Wherever a method is named below, the value is a machine-learned estimate of what it would give, not a calculation or measurement. Some random noise has been added.

System: a Si–Y defect pair (Si_Ga–Y_In) in indium gallium zinc oxide (#10, ordered mixed crystal); functional: estimated DFT-HSE06; binding energy (positive if they attract) (between neutral defects): about 0.4 eV.
For the Ta_{i}–Br_{O} pair in o-HfO2 (Pca2_1), the estimated DFT-HSE06 pairing energy for neutral defects (positive if bound) is 0.1 eV.
For the binding energy Eb (neutral defects, positive = bound) for a Sc–Cl defect pair (Sc_i–Cl_i) in bromellite (BeO), the estimated DFT-HSE06 value is about 5.6 eV.
The estimated DFT-HSE06 data give the binding energy for neutral pair from neutral constituents (positive if bound) for a pair made of an O substitutional on As and a H substitutional on As in cubic boron arsenide (F-43m) as 1.4 eV.
Applied to a tellurium–gold defect pair (Te(P)–Au(i)) in zinc-blende InP, estimated DFT-HSE06 gives the binding energy for neutral defects (positive if bound) as 0.6 eV.
Turning to the iron-hydrogen pair (Fe_Al–H_O) in θ-Al₂O₃ (C2/m), the estimated DFT-HSE06 binding energy (positive if they attract) (between neutral defects) amounts to about 0.0 eV.
Going by estimated DFT-HSE06, the binding energy (positive if they attract) (between neutral defects) for the Mo_B–Ta_i pair in zinc-blende boron arsenide should be 2.6 eV.
Density functional theory with estimated DFT-HSE06 puts the complex binding energy for neutral pair from neutral constituents (> 0 is attractive) for a nearest-neighbor S_O–Co_Ge pair in rutile GeO₂ at 1.05 eV.
The value we adopt for the estimated DFT-HSE06 binding energy (separated minus paired, all defects neutral) of single-layer WS2 containing the Br-on-S substitution and an adsorbed B atom as nearest neighbours is about 3.5 eV.
The estimated DFT-HSE06 E<sub>b</sub> (positive if bound) for neutral defects for the complex formed by Te on the As site and Cu at an interstitial site in CuAu-I ordered In<sub>0.5</sub>Ga<sub>0.5</sub>As (an ordered alloy) is 0.3 eV.
Turning to a pair made of a Bi atom occupying a Ga lattice site and Cl in an interstitial position in wurtzite GaN (P63mc), the estimated DFT-HSE06 E_bind (positive = bound) for neutral defects amounts to 2.5 eV.
The binding energy (positive if they attract) (between neutral defects) for a Ga vacancy defect complexed with an interstitial Co atom in beta-Ga2O3 (C2/m), according to estimated DFT-HSE06, is 9.6 eV.
The predicted binding energy (positive if they attract) (between neutral defects) for a pair made of a Br-for-As substitution and a Pt-for-Ga substitution in cubic gallium monoarsenide, using estimated DFT-HSE06, is 0.7 eV.
Method: estimated DFT-HSE06; property: pairing energy (energy cost of separating the pair) for neutral pair from neutral constituents; structure: the S–N complex (S(i)–N(O)) in rutile titanium(IV) oxide (#136); value: 1.56 eV.
The estimated DFT-HSE06 prediction for the binding energy (energy released when two neutral defects form a neutral pair) of the Cr adatom in the first coordination shell of a single Au atom replacing Te in single-layer MoTe2 is 1.6 eV.
